These calculated values have been blurred a little, so none is exact.

What does approximate r2SCAN give for the diffusion activation energy of vacancy-assisted diffusion of substitutional molybdenum on cobalt sites in hcp Co? 3.09 eV.
For a system consisting of vacancy-assisted diffusion of substitutional zirconium on platinum sites in Pt, the approximate r2SCAN diffusion activation energy is 1.72 eV.
The value we adopt for the approximate r2SCAN diffusion activation energy of vacancy-assisted diffusion of substitutional zinc on platinum sites in Pt is about 1.52 eV.
In the approximate r2SCAN description of Al migration by the vacancy mechanism in Ir (Fm-3m, fcc, on Ir's site, paired with a vacancy of Ir), the diffusion activation energy is 3.80 eV.
The approximate r2SCAN number for the diffusion activation energy of vacancy-assisted diffusion of substitutional tantalum on molybdenum sites in Mo is 4.15 eV.
In the case of vacancy-assisted diffusion of substitutional aluminum on tantalum sites in bcc Ta, the diffusion activation energy from approximate r2SCAN is 3.92 eV.
The short answer is that the approximate r2SCAN diffusion activation energy for vacancy-assisted diffusion of substitutional palladium on tungsten sites in W is about 4.72 eV.
Using approximate r2SCAN, we find that the diffusion activation energy for vacancy-assisted diffusion of substitutional silicon on ruthenium sites in Ru is 4.09 eV.
For vacancy-assisted diffusion of substitutional indium on nickel sites in Ni, the diffusion activation energy at the approximate r2SCAN level of theory is 2.7 eV.
For vacancy-assisted diffusion of substitutional molybdenum on tantalum sites in bcc Ta, we find the approximate r2SCAN diffusion activation energy to be 4.45 eV.
The entry for vacancy-assisted diffusion of substitutional germanium on nickel sites in Ni records the approximate r2SCAN diffusion activation energy as about 2.42 eV.
For vacancy-assisted diffusion of substitutional magnesium on silver sites in Ag, we find the approximate r2SCAN diffusion activation energy to be 1.81 eV.
